Surrogate-model predictions

## θ-Al2O3 (C2/m, #12), Li–Nb defect pair (Li(i)–Nb(Al))
surrogate HSE06 results
remark: shallow levels aren't counted
transition level below conduction band (+3/+2): 3.86 eV

## ferroelectric orthorhombic HfO2, K–Zr defect pair (K(i)–Zr(Hf))
ML-estimated HSE06 results
binding energy (positive if they attract) (Zr_Hf(-1) + K_i(+1) → Zr_Hf–K_i(0)): 0.41 eV

## zinc-blende GaAs (F-43m, #216), diffusion of interstitial Ta, q = +2
ML-estimated r²SCAN results
migration barrier: 1.92 eV

## bixbyite In2O3 (Ia-3, #206), Ca–C defect pair (Ca(In)–C(In))
estimated HSE06 results
remark: shallow levels aren't counted
transition level above valence band (+2/+1): 0.27 eV

## zinc-blende SiC, Be–Ag defect pair (Be(Si)–Ag(Si))
ML-predicted HSE06 results
remark: shallow levels aren't counted
transition level above valence band (+1/0): 0.1 eV

## zinc-blende ZnSe, Sb–Cl defect pair (Sb(Zn)–Cl(Se))
ML-predicted HSE06 results
remark: shallow levels aren't counted
transition level above valence band (+2/+1): 1.34 eV

## β-Si3N4 (P63/m), Sr on Si's site next to interstitial O
ML-predicted HSE06 results
remark: shallow levels aren't counted
transition level above valence band (-2/-4): 3.61 eV

## alpha-quartz SiO2, P–As defect pair (P(O)–As(O))
ML-HSE06 results
remark: shallow levels aren't counted
transition level below conduction band (+3/+2): 7.55 eV

## wurtzite ZnO (P63mc, #186), vacancy–C defect pair (V(Zn)–C(O))
estimated HSE06 results
remark: shallow levels aren't counted
transition level above valence band (+3/+2): 1.15 eV

## wurtzite BeO (P63mc, #186), vacancy-mediated Fe diffusion on the Be sublattice, q = -1
ML-r²SCAN results
migration barrier: 2.15 eV

## 2H-MoS2 (P63/mmc), vacancy of S next to interstitial Li
surrogate HSE06 results
remark: shallow levels aren't counted
transition level above valence band (0/-1): 0.86 eV

## rutile GeO2 (P42/mnm, #136), vacancy-mediated Be diffusion on the Ge sublattice, q = -6
ML-r²SCAN results
migration barrier: 2.25 eV

## rhombohedral LaAlO3, vacancy–Nb defect pair (V(La)–Nb(Al))
ML-HSE06 results
remark: shallow levels aren't counted
transition level above valence band (-1/-2): 4.28 eV

## monoclinic Ga2O3, Ga–F defect pair (Ga(i)–F(O))
surrogate HSE06 results
binding energy (positive if they attract) (between neutral defects): 0.32 eV

## wurtzite GaN (P63mc), Cd on Ga's site next to La on Ga's site
ML-estimated HSE06 results
binding energy (positive if they attract) (Cd_Ga(0) + La_Ga(+1) → Cd_Ga–La_Ga(+1)): 0.25 eV

## diamond cubic Si (Fd-3m, #227), Li–Li defect pair (Li(i)–Li(i))
surrogate HSE06 results
remark: shallow levels aren't counted
transition level above valence band (+2/0): 0.96 eV

## cubic BAs, K–W defect pair (K(i)–W(B))
surrogate HSE06 results
remark: shallow levels aren't counted
transition level above valence band (+2/+1): 0.83 eV

## SiGe (F-43m), Nb migration by the interstitial mechanism, ordered zinc-blende, charge +4
ML-r²SCAN results
migration barrier: 1.74 eV

## rutile (TiO2), Mo–Mg defect pair (Mo(Ti)–Mg(Ti))
ML-estimated HSE06 results
binding energy (positive if they attract) (between neutral defects): 4.71 eV

## InGaZnO4 (P2/m), Ge on Zn's site next to a vacancy of Zn, an ordered alloy
ML-predicted HSE06 results
binding energy (positive if they attract) (between neutral defects): 5.34 eV

## fluorite-type CoSi2 (Fm-3m, #225), vacancy-mediated H diffusion on the Co sublattice
ML-estimated r²SCAN results
migration barrier: 2.01 eV

## antiferrodistortive SrTiO3, F–W defect pair (F(i)–W(Sr))
surrogate HSE06 results
remark: shallow levels aren't counted
transition level above valence band (+1/0): 2.95 eV

## BN (F-43m, #216), Na–Li defect pair (Na(B)–Li(B))
ML-estimated HSE06 results
binding energy (positive if they attract) (Li_B(-1) + Na_B(0) → Li_B–Na_B(-1)): 2.01 eV

## ordered Hf0.5Zr0.5O2 (Pc, #7), La–B defect pair (La(Hf)–B(Hf)), an ordered alloy
ML-HSE06 results
binding energy (positive if they attract) (B_Hf(0) + La_Hf(0) → B_Hf–La_Hf(0)): 1.6 eV

## rutile SnO2, F–As defect pair (F(O)–As(Sn))
surrogate HSE06 results
binding energy (positive if they attract) (between neutral defects): 1.13 eV

## wurtzite AlN, Sn–As defect pair (Sn(Al)–As(N))
surrogate HSE06 results
remark: shallow levels aren't counted
transition level above valence band (+1/-1): 4.29 eV

## hexagonal La2O3 (P-3m1), Fe on La's site next to Na on La's site
estimated HSE06 results
remark: shallow levels aren't counted
transition level above valence band (+2/+1): 0.31 eV

## diamond-cubic Ge (Fd-3m), Cl on Ge's site next to interstitial vanadium (V, which isn't a vacancy)
ML-predicted HSE06 results
binding energy (positive if they attract) (Cl_Ge(0) + vanadium_i(+1) → Cl_Ge–vanadium_i(+1)): 1.61 eV

## m-ZrO2, F–Sn defect pair (F(i)–Sn(Zr))
ML-predicted HSE06 results
binding energy (positive if they attract) (Sn_Zr(0) + F_i(-1) → Sn_Zr–F_i(-1)): 0.09 eV

## alpha-SnO (P4/nmm), S on O's site next to a vacancy of O
ML-HSE06 results
binding energy (positive if they attract) (between neutral defects): 0.21 eV

## zinc-blende ZnTe (F-43m, #216), diffusion of interstitial Ge, q = +2
estimated HSE06 results
migration barrier: 0.88 eV

## zinc-blende CdTe (F-43m, #216), diffusion of interstitial Zr, q = +3
ML-predicted HSE06 results
migration barrier: 1.42 eV